# Predictions of a model fitted to DFT for real and hypothetical materials

With ML-r²SCAN, we obtain for CsAgLaTaO5 [C2/c] a lattice contribution to the static dielectric constant of 12.3. With ML-r²SCAN, we obtain for DyPt3B [P4mm] a zero-point energy of 34.2 meV per atom. Calculations on GeNbO4 [Cc] with ML-r²SCAN yield an elastic modulus c33 of 272 GPa. Calculations on Y₆Ir₂Sn [Immm] with ML-r²SCAN yield a reflectivity at 550 nm of 49.8 %.